Estimated by a model fitted to DFT

surrogate HSE06 gives the nearest-neighbour configuration of Cu at an interstitial site and Si on the O sublattice in HfO2 in Pca21 (remark: shallow levels aren't counted) a transition level above valence band (+3/+1) of 2.74 eV.
ML-estimated HSE06 gives one F atom in place of a host C atom adjacent to an extra Na atom between lattice sites in 4H-SiC in P63mc a binding energy (positive if they attract) (between neutral defects) of 1.96 eV.
ML-predicted HSE06 predicts that Si substituting for Zr paired with a Fe_i interstitial in monoclinic ZrO2 has a binding energy associated with Si_Zr(+1) + Fe_i(+3) → Si_Zr–Fe_i(+4) of 0.76 eV.
ML-predicted HSE06 predicts that the nearest-neighbour pair of one Ga atom in an interstitial position and C substituting for Ga in monoclinic Ga2O3 has a binding energy associated with C_Ga(+1) + Ga_i(+1) → C_Ga–Ga_i(+2) of 2.61 eV.
ML-predicted r2SCAN gives As interstitial [+2] in zinc-blende GaP a migration barrier of 1 eV.
ML-HSE06 predicts that a K interstitial beside a B_Si substitution in silicon has a binding energy with pair and constituents neutral of 1.49 eV.
ML-predicted HSE06 predicts that the Na_Ga substitutional defect with Cd occupying one Ga site as its nearest neighbour in wurtzite GaN (remark: shallow levels aren't counted) has a position of the -2/-3 level above the VBM of 1.93 eV.
ML-HSE06 gives the Ni_i defect next to one Li atom in an interstitial position in diamond a binding energy with pair and constituents neutral of 2.31 eV.
ML-r2SCAN gives Hf_i with charge +4 in AlN in P63mc (wurtzite) a long-range migration barrier of 1.86 eV.
ML-estimated HSE06 predicts that a nearest-neighbor pair of gallium on the titanium site and boron substituting for titanium in anatase TiO2 in I41/amd has a binding energy (attraction positive) for B_Ti(+1) + Ga_Ti(0) → B_Ti–Ga_Ti(+1) of 0.94 eV.
ML-estimated HSE06 gives one S atom in place of a host O atom and the Sc-on-In substitution side by side in bixbyite In2O3 in Ia-3 a binding energy (positive if they attract) (S_O(+6) + Sc_In(0) → S_O–Sc_In(+6)) of 0.42 eV.
ML-r2SCAN predicts that Ta_int [+2] in hexagonal La2O3 has a migration barrier of 1.87 eV.
ML-estimated HSE06 predicts that the Zr_Be-V_O pair in wurtzite BeO has a stabilization energy of the pair in Zr_Be(-2) + v_O(-2) → Zr_Be–v_O(-4) of 4.99 eV.
surrogate HSE06 gives substitutional B on the Y site paired with a single F atom replacing O at nearest-neighbour distance in bixbyite Y2O3 (remark: shallow levels aren't counted) a transition level for -1/-2 relative to the VBM of 5.45 eV.
ML-predicted HSE06 predicts that the first-neighbour pair formed by the Mg-on-Ga substitution and Li occupying one Zn site in InGaZnO4 in P2/m (an ordered alloy) (remark: shallow levels aren't counted) has a -1/-2 charge-state transition energy above the VBM of 1.12 eV.
estimated HSE06 predicts that the Be_i defect and Re occupying one Ga site side by side in zinc-blende GaAs (remark: shallow levels aren't counted) has an energy of the +2/+1 transition above the valence band top of 0.56 eV.